Machine-learning estimates, not calculations

When tetragonal GeO2(110) on tetragonal InGaSb2(112) [zincblende (110)] is calculated with ML-predicted r2SCAN+rVV10, the work of separation is 0.94 J/m².